ML-r²SCAN gives Sr6La3Si6Ni6Au22 (space group Cm) a phonon free energy Fph(298 K) of -54 meV per atom.

ML-r²SCAN predicts that Tb2NdP3O12 (space group I41/amd) has a phonon free energy Fph(298 K) of 64 meV per atom.

ML-r²SCAN+rVV10 gives AgAl5Te8 (space group P-42m) a phonon free energy Fph(298 K) of -36 meV per atom.

ML-r²SCAN+rVV10 predicts that KCdP3Se2 (space group R-3c) has a phonon free energy Fph(298 K) of -26 meV per atom.

ML-r²SCAN+U+rVV10 gives Tl2MnBr4 (space group I4/mmm) a phonon free energy Fph(298 K) of -87 meV per atom.

ML-r²SCAN gives SrMg3PbN4 (space group Cm) a phonon free energy Fph(298 K) of 33 meV per atom.

ML-r²SCAN+rVV10 predicts that SiBi (space group C2/m) has a phonon free energy Fph(298 K) of -32 meV per atom.

ML-r²SCAN predicts that Cs2NaCr(CN)6 (space group P2_1/c) has a phonon free energy Fph(298 K) of 45 meV per atom.

ML-r²SCAN+rVV10 gives Na2ZrAs2S6 (space group P-3) a phonon free energy Fph(298 K) of -16 meV per atom.

ML-r²SCAN+rVV10 predicts that Li2PtO2 (space group Immm) has a phonon free energy Fph(298 K) of 45 meV per atom.

ML-r²SCAN predicts that Sr3Ca3Sm8O18 (space group R3) has a phonon free energy Fph(298 K) of 13 meV per atom.

ML-r²SCAN predicts that B6Au (space group R-3m) has a phonon free energy Fph(298 K) of 99 meV per atom.

ML-r²SCAN gives NaInSiO4 (space group Pnma) a phonon free energy Fph(298 K) of 54 meV per atom.

ML-r²SCAN gives Nb6Si7As5 (space group P4mm) a phonon free energy Fph(298 K) of 11 meV per atom.

ML-r²SCAN gives double perovskite Sr2GdNbO6 a phonon free energy Fph(298 K) of 18 meV per atom.

ML-r²SCAN+rVV10 predicts that Ce6Ti2SbTe2S20 (space group C2/m) has a phonon free energy Fph(298 K) of -16 meV per atom.